Rough figures, taken from calculations and perturbed at random

Q: What does approximate r2SCAN give for He interstitial in Nb (Im-3m) (bcc)?
A: The rate-limiting migration barrier (in all three dimensions) is 0.19 eV.

Q: What does approximate HSE06 give for Na_i carrying total charge +1 in ZnSe (zinc-blende)?
A: The migration barrier (in all three dimensions) is 0.97 eV.

Task: estimate the approximate HSE06 result for Mg on Si's site next to Mg on Si's site in 4H-SiC (remark: Mg_Si–Mg_Si(-4) may not be converged; Mg_Si–Mg_Si can rearrange into a lower defect).
Answer: binding energy of the -4 complex -2 eV

Q: What does approximate HSE06 give for the B monovacancy immediately neighbouring C substituting for B in h-BN (P63/mmc)?
A: The transition level above valence band (-1/-2) is 3.94 eV.

Q: What does approximate HSE06 give for P on Ge's site next to P on Ge's site in α-quartz GeO2 (remark: the host may rearrange around P_Ge–P_Ge(0); the host may rearrange around P_Ge(-1))?
A: The energy gain upon P_Ge(-1) + P_Ge(+1) → P_Ge–P_Ge(0) is 0.89 eV.

Q: What does approximate HSE06 give for interstitially diffusing B [+1] in GaP (F-43m) (zinc-blende)?
A: The rate-limiting migration barrier (in all three dimensions) is 0.97 eV.

Task: estimate the approximate HSE06 result for S on O's site next to a vacancy of Hf in monoclinic HfO2 (remark: S_O–v_Hf(0) can rearrange into a lower defect; S_O–v_Hf can rearrange into a lower defect).
Answer: position of the 0/-2 level above the VBM 3.5 eV

Task: estimate the approximate HSE06 result for In on interstitial sites with charge +1 in HfSiO4 (I41/amd) (zircon-type).
Answer: migration barrier (along [0 0 1]) 0.65 eV

Q: What does approximate HSE06 give for the nearest-neighbour configuration of Y on the Zr sublattice and C at a site normally held by O in monoclinic ZrO2 (P21/c)?
A: The complex binding energy, C_O(+1) + Y_Zr(-1) → C_O–Y_Zr(0) is 0.14 eV.

Q: What does approximate HSE06 give for the 1NN complex of substitutional N on the O site with Ti on the In sublattice in bixbyite In2O3 (Ia-3)?
A: The binding energy (attraction positive) for N_O(+2) + Ti_In(+1) → N_O–Ti_In(+3) is 0.11 eV.

Q: What does approximate HSE06 give for S on the O site paired with an O atom at an interstitial site in β-Ga2O3 (remark: S_O–O_i(+4) can rearrange into a lower defect; S_O–O_i(+4) may not be converged; S_O–O_i(+2) has rearranged away from the named sites; the host may rearrange around S_O–O_i(+4))?
A: The energy of the +4/+2 transition above the valence band top is 0.36 eV.

Task: estimate the approximate HSE06 result for the Sc_Al substitutional defect and Si occupying one Al site on neighbouring sites in wurtzite AlN.
Answer: binding energy (positive if they attract) (Sc_Al(0) + Si_Al(-1) → Sc_Al–Si_Al(-1)) 0.46 eV

Q: What does approximate HSE06 give for Ga on the Mg sublattice with a single B atom replacing Mg as its nearest neighbour in MgO (Fm-3m) (remark: B_Mg–Ga_Mg(-3) has rearranged away from the named sites; the host may rearrange around B_Mg–Ga_Mg(-3); some electrons of B_Mg–Ga_Mg(-3) may be the host's own; some electrons of B_Mg(-2) may be the host's own)?
A: The fixed-charge binding energy for B_Mg(-2) + Ga_Mg(-1) → B_Mg–Ga_Mg(-3) is 1.71 eV.

Task: estimate the approximate HSE06 result for the Ti-on-Hf substitution in the first coordination shell of La substituting for Zr in Hf0.5Zr0.5O2 in hafnia's polar orthorhombic form, with Hf and Zr in alternate (001) planes (remark: the host may rearrange around La_Zr–Ti_Hf(+1); the host may rearrange around La_Zr(+2); the host may rearrange around Ti_Hf(+2)).
Answer: binding energy (positive if they attract) (Fermi level at the host's own trapped hole's level) 0.05 eV

Task: estimate the approximate HSE06 result for a complex of F at an O site and a vacancy on the N site in sinoite (Si2N2O) (remark: F_O–v_N(+4) may not be converged; F_O–v_N can rearrange into a lower defect; at or just beyond a band edge in HSE06).
Answer: ε(+4/+2) referenced to the valence band edge -0.05 eV

Q: What does approximate HSE06 give for a nearest-neighbor pair of substitutional Si on the C sublattice and Al in place of one C atom in C (Fd-3m)?
A: The binding energy for Al_C(0) + Si_C(0) → Al_C–Si_C(0) is -1.22 eV.

Task: estimate the approximate HSE06 result for carbon on the oxygen site in hexagonal La2O3 (P-3m1) (remark: the host may rearrange around C_O(+2)).
Answer: distance of the +2/0 level below the conduction band 2.02 eV

Task: estimate the approximate HSE06 result for a vacant silicon site beside a Sn_Si substitution in silicon (remark: at or just beyond a band edge in HSE06).
Answer: (+2/+1) level measured from the valence band maximum 0 eV

Q: What does approximate HSE06 give for B on the Ga sublattice paired with an interstitial N atom at nearest-neighbour distance in wurtzite GaN?
A: The binding energy of the pair in charge state 0 is 1.73 eV.

Q: What does approximate HSE06 give for a single Mg atom replacing Si and substitutional S on the O site on neighbouring sites in low quartz (SiO2)?
A: The reaction energy gain for Mg_Si(-1) + S_O(0) → Mg_Si–S_O(-1) is 2.04 eV.

Task: estimate the approximate HSE06 result for the N_O-V_La pair in rhombohedral LaAlO3 (R-3c).
Answer: reaction energy gain for N_O(0) + v_La(-3) → N_O–v_La(-3) 0.22 eV

Q: What does approximate r2SCAN give for Zn substituting Co and migrating via a Co vacancy in Co (hcp)?
A: The kinetic barrier to long-range diffusion (within the (0 0 1) plane) is 0.84 eV.

Task: estimate the approximate HSE06 result for the F_O-V_Al pair in α-Al2O3 (remark: the host may rearrange around F_O–v_Al(+2); the host may rearrange around v_Al(+1); v_Al can rearrange into a lower defect).
Answer: charge-conserving binding energy for F_O(+1) + v_Al(+1) → F_O–v_Al(+2) 0.75 eV

Task: estimate the approximate HSE06 result for Bi in place of one Ge atom beside Bi on the Ge site in diamond-cubic Ge.
Answer: binding energy (positive if they attract) (Bi_Ge(+1) + Bi_Ge(+1) + 2 e⁻ → Bi_Ge–Bi_Ge(0)) 0.29 eV

Task: estimate the approximate HSE06 result for substitutional Al on the Ga site immediately neighbouring a vacancy left by a missing Zn atom in crystalline InGaZnO4, with Ga and Zn ordered in rows (remark: the host may rearrange around Al_Ga–v_Zn(+1); a lower state of Al_Ga–v_Zn(+1) may be missing; Al_Ga–v_Zn can rearrange into a lower defect; the host may rearrange around v_Zn(+1); a lower state of v_Zn(+1) may be missing).
Answer: binding energy of the complex formed via Al_Ga(0) + v_Zn(+1) → Al_Ga–v_Zn(+1) -0.14 eV

Q: What does approximate r2SCAN give for Mg_Al–V_Al pair in Al (fcc)?
A: The long-range migration barrier (in all three dimensions) is 0.28 eV.

Task: estimate the approximate HSE06 result for B substituting for Si and C at a site normally held by N on neighbouring sites in β-Si3N4 (P63/m).
Answer: 0/-1 ionization level above the VBM 1.68 eV

Task: estimate the approximate HSE06 result for C on Si's site next to Sn on Ge's site in zinc-blende SiGe (an ordered alloy) (remark: C_Si–Sn_Ge(0) can rearrange into a lower defect; C_Si(0) can rearrange into a lower defect; Sn_Ge(0) can rearrange into a lower defect).
Answer: binding energy for E_F pinned at the conduction band's bottom 0.68 eV

Task: estimate the approximate HSE06 result for the In_Zn substitutional defect with substitutional Sn on the Zn site as its nearest neighbour in wurtzite ZnO.
Answer: binding energy associated with In_Zn(+1) + Sn_Zn(+1) + e⁻ → In_Zn–Sn_Zn(+1) -0.08 eV

Task: estimate the approximate r2SCAN result for the +1 state of mobile interstitial Na in SrTiO3 (tetragonal).
Answer: diffusion barrier (in all three dimensions) 0.78 eV

Q: What does approximate r2SCAN give for Ca(i) in charge state +2 in bulk 2H-WSe2 (remark: r2SCAN's barrier changed by -0.26 eV from the smaller supercell to the larger, so it may not be converged in the cell's size)?
A: The rate-limiting migration barrier (within the (0 0 1) plane) is 1.64 eV.

Task: estimate the approximate HSE06 result for the F_O-V_O complex in bixbyite Y2O3.
Answer: binding energy (positive if they attract) (Fermi level at mid-gap) -0.58 eV